Estimates, from a fitted model

# ML-estimated band-gap energy [eV]; ML-estimated incompressibility [GPa]
GaAs0.73Bi0.27: 0.44 70
AlSb0.15As0.85 (#216): 1.83 72
Sr0.1Pb0.9S: 0.91 51
Li2Pt(TaO3)6: 3.28 160
TlSbS3: 1.66 24
GaBi(SeS3)3: 1.67 18
TlInGeSe4: 1.83 23
Cs4SnCl6: 4.10 12